Estimates, from a fitted model

# ML-estimated band gap [eV]; ML-estimated Debye temperature [kelvins]; ML-estimated modulus of elasticity [GPa]; ML-estimated formation enthalpy [eV/atom]; ML-estimated volume per atom [Å³]
Ge₂GdInTe₅: 0.59 180 46.1 -0.59 29.6
CsPbBr<sub>0.29</sub>Cl<sub>2.71</sub>: 2.87 145 22.6 -1.64 35.0
Tb0.7Sm0.3CoO3: 1.30 492 247 -2.62 10.61
La<sub>2.9</sub>Gd<sub>0.1</sub>MoO<sub>7</sub>: 1.78 384 136 -3.32 14.80
Li<sub>2.7</sub>Na<sub>0.3</sub>N: 2.22 622 75 -0.41 11.58
Cu2Zn0.8Cd0.2SnS4: 1.47 299 75 -0.58 20.3
Sr<sub>0.03</sub>Ba<sub>2.97</sub>In<sub>2</sub>O<sub>6</sub>: 2.86 299 103 -2.47 17.32
MnO<sub>6</sub>Pr<sub>2</sub>Sr: 1.89 402 168 -3.15 13.24
Ge<sub>0.7</sub>Ba<sub>0.3</sub>S: 2.25 239 45.6 -0.96 24.9
P2Se0.6S2.4: 2.70 207 24.3 -0.22 24.0
MnPS: 1.04 478 172 -0.65 15.31
Ba0.9Ca0.1SiN2: 4.02 399 128 -1.41 14.80
ordered Hf<sub>0.5</sub>Zr<sub>0.5</sub>F<sub>3</sub>: 2.16 282 74 -3.65 17.31
BaMo<sub>2</sub>O<sub>9</sub>Se: 3.07 285 61 -2.04 14.31
Ce<sub>10</sub>OS<sub>14</sub>: 1.80 281 88 -2.55 24.0
CuGe<sub>2</sub>Mg<sub>2</sub>O<sub>7</sub>: 3.29 545 166 -2.21 10.90
H2S0.92Se0.08: 4.30 229 12.6 -0.21 14.39
Al<sub>5</sub>Gd<sub>4</sub>Se<sub>13</sub>: 2.28 237 62 -1.57 24.7
In<sub>2</sub>SeSi: 1.09 237 60 -0.30 27.8
Cs<sub>2</sub>S<sub>0.97</sub>Te<sub>0.03</sub>: 3.27 122 17.0 -1.27 40.8
Bi<sub>1.53</sub>Sb<sub>0.47</sub>GdO<sub>4</sub>Br: 2.15 273 89 -2.11 17.34
ErPbO₃: 2.27 316 138 -2.53 14.66
RbScS<sub>0.1</sub>Se<sub>1.9</sub> [R-3m, rhombohedral]: 2.32 252 66 -1.83 27.0
BO<sub>8</sub>Se<sub>2</sub>V: 2.79 368 65 -1.62 12.74
Cd0.05Ga0.8Sb0.95Se0.2: 0.73 239 68 -0.26 28.5
BaAs6O11: 3.84 271 47.4 -1.70 16.05
Co<sub>2</sub>Hg<sub>9</sub>Na<sub>6</sub>S<sub>26</sub>Sn<sub>6</sub>: 1.98 178 34.6 -0.58 24.6
Nd2S2.95Se0.05: 2.66 297 93 -2.37 23.5
SbCoO3: 2.37 438 157 -1.47 11.91
ClHg<sub>3</sub>IO<sub>4</sub>: 2.72 149 36.0 -0.52 18.87
Ge<sub>4</sub>MgNa<sub>2</sub>O<sub>10</sub>: 4.87 465 107 -2.17 12.27
K<sub>2</sub>Se<sub>8</sub>Si<sub>2</sub>Zn<sub>3</sub>: 2.98 201 36.5 -0.95 26.5